Compound, Space group, System, Functional, Remark, Energy of defect formation with the Fermi level at the gap centre [eV]
AlP, F-43m, "N on P's site, in the growth that favours it most", ML-r²SCAN with HSE06 band edges, further charges may be stable, 1.61